trimolybdenum silicide/a-SiO$_{2}$ interface / ML-r²SCAN (remark: a learned potential made the glass) / rigid work of separation 1.07 J m⁻²
KTa$_{0.25}$Sb$_{0.75}$O$_{3}$/PbTi$_{0.75}$Ge$_{0.25}$O$_{3}$ heterojunction on LSAT(001) / an ML model of a dielectric-dependent hybrid + SOC (remark: this method failed a lab check) / valence-band offset (KTa$_{0.25}$Sb$_{0.75}$O$_{3}$ minus PbTi$_{0.75}$Ge$_{0.25}$O$_{3}$) -1.93 eV
glassy Ga$_{9}$Ge$_{41}$Te$_{45}$S$_{5}$ (at.%) / ML-r2SCAN+D3 (remark: a learned potential made the glass) / predicted band gap E$_{g}$ excluding band-tail states 1.07 eV
glassy Ge$_{13}$Te$_{8}$Se$_{79}$ (at.%) / ML-r2SCAN with HSE06's shift (remark: a learned potential made the glass; this method failed a lab check) / predicted Tauc bandgap E$_{g}$ 1.42 eV